## Cr5B4 (Immm)
ML-r2SCAN meta-GGA results
ħω_p: 2.67 eV

## Ta2PdGa (P4/mmm)
ML-r2SCAN meta-GGA results
ħω_p: 5.65 eV

## CaAg11Al (C2/m)
ML-r2SCAN meta-GGA results
ħω_p: 5.64 eV

## FeY6S12 (C2/m)
ML-r2SCAN meta-GGA results
ħω_p: 0.93 eV

## Rh2CuAl (P4/mmm)
ML-r2SCAN meta-GGA results
ħω_p: 5.70 eV

## La3SnTe2 (C2/c)
ML-r2SCAN+rVV10 results
ħω_p: 3.17 eV

## Zr4Fe2N (Fd-3m)
ML-r2SCAN meta-GGA results
ħω_p: 1.48 eV

## Ba2Pt3Au4 (I41/amd)
ML-r2SCAN meta-GGA results
ħω_p: 2.89 eV

## PrRu4Al12 (P1)
ML-r2SCAN meta-GGA results
ħω_p: 2.20 eV

## Sc4Au3Ga (Pmm2)
ML-r2SCAN meta-GGA results
ħω_p: 3.28 eV

## Mg3Ir3Cu2B (P-62m)
ML-r2SCAN meta-GGA results
ħω_p: 4.40 eV

## Nb3Fe6Pt2 (Im-3m)
ML-r2SCAN meta-GGA results
ħω_p: 2.55 eV

## BaAg2Ge2 (P2/m)
ML-r2SCAN meta-GGA results
ħω_p: 4.38 eV

## Os3AlSi2 (P4/mmm)
ML-r2SCAN meta-GGA results
ħω_p: 6.76 eV

## La5RhPd2 (Cmcm)
ML-r2SCAN meta-GGA results
ħω_p: 2.28 eV

## Mg4Pd4Pt2Au9 (R3)
ML-r2SCAN meta-GGA results
ħω_p: 4.75 eV

## La2RhBi3 (Cm)
ML-r2SCAN meta-GGA results
ħω_p: 2.43 eV

## Cr26Ni3Cu (C2/m)
ML-r2SCAN meta-GGA results
ħω_p: 1.64 eV

## PdPt4Au (P6/m)
ML-r2SCAN meta-GGA results
ħω_p: 4.92 eV

## MgCo3In (P21/c)
ML-r2SCAN meta-GGA results
ħω_p: 3.81 eV

## Y2PtAg3 (Pmm2)
ML-r2SCAN meta-GGA results
ħω_p: 4.66 eV

## Ta4Nb9 (R-3m)
ML-r2SCAN meta-GGA results
ħω_p: 6.03 eV

## Y3Cu2Ga3 (Cmcm)
ML-r2SCAN meta-GGA results
ħω_p: 2.92 eV

## Mn2BRu3Pt7O4 (P1)
ML-r2SCAN meta-GGA results
ħω_p: 2.58 eV